* CoSn2/BeTe(001): ML-r2SCAN interfacial energy γ 0.57 J/m²
* SrTe(100)/LaOF(100) stack, fit 2: ML-r2SCAN+rVV10 with HSE06 band edges VBM of the film relative to the substrate 2.81 eV
* V solute in Al at 450 K: ML-r2SCAN ΔG_seg (bulk → GB) -0.23 eV
* Hf0.72Ti0.13Al0.07Zr0.08O1.965 glass: ML-r2SCAN+rVV10 (remark: a learned potential made the glass) formation energy per atom (E_form) -3.65 eV per atom
* YMgGe [I4/mmm]: ML-r2SCAN shear modulus μ 56 GPa
* Mg2Zr3GeP8Rh12 [No. 57], neutral rhodium vacancy, Rh-rich: ML-r2SCAN formation energy E_f 1.07 eV
* B solute in Rh at 600 K: ML-r2SCAN ΔG_seg (bulk → GB) -1.18 eV
* Au6ZnBi [No. 5]: ML-r2SCAN unscreened plasma frequency 4.99 eV
* K2Zn3GeP4 [No. 21]: ML-r2SCAN+rVV10 effective mass (holes) 0.57 mₑ
* Si0.8Al0.2O1.9 glass: ML-r2SCAN (remark: a learned potential made the glass) formation energy per atom (ΔEf) -2.93 eV per atom
* β-Ga1.5Al0.5O3/β-Al1.25In0.5Ga0.25O3 heterojunction, coherently strained to (001)-oriented β-Ga2O3: an ML model of a dielectric-dependent hybrid + spin-orbit coupling (remark: this method failed a lab check) CBM of the second layer relative to the first layer 0.07 eV
* a-Al2O3 covered by Zn3Sb: ML-r2SCAN (remark: a learned potential made the glass; this method failed a lab check) effective work function (EWF) 3.93 eV
* a-Ge22Se69Sb9: ML-r2SCAN+D3 (remark: a learned potential made the glass) predicted gap without tail states 1.68 eV
* AlAs/GaAs0.25P0.6875Sb0.0625 on GaAs(110): ML-HSE06 + spin-orbit coupling (remark: this method failed a lab check) VBM of the first layer relative to the second layer -0.47 eV
* Li2FeTiO4 [No. 14]: ML-r2SCAN+U formation energy from the elements -2.49 eV per atom
* Mn3Ga4CoSb4 [No. 216]: ML-PBEsol electron-phonon resistivity at 300 K 49 uOhm cm
* V solute in Pt at 450 K: ML-r2SCAN ΔG_seg (bulk → GB) -0.01 eV
* tungsten (W) [No. 223], dilute Cr solute: ML-r2SCAN solution energy relative to the elemental solute 0.40 eV
* Co4Pt5Al [Cmmm]: ML-r2SCAN, from the Fermi surface average Drude plasma frequency 5.20 eV
* YSc4 [No. 62], (210) surface: an ML model of the study of adsorption in HSE06 (starting from r2SCAN's structures) Ead of S using HSE06 -3.88 eV
* BaAs2Te4 [Fdd2]: ML-r2SCAN+rVV10 bulk modulus 20.0 GPa
* Sc2Se3(001)/AlAs(111)A stack: ML-r2SCAN+rVV10 with HSE06 band edges VBM of the film relative to the substrate -0.28 eV
* Al8Co5As15Pd4 [Amm2], (010) surface: ML-r2SCAN specific surface energy 0.92 J/m²
* Sc2SnS4 [No. 63]: ML-r2SCAN+rVV10 effective mass of electrons 0.72 mₑ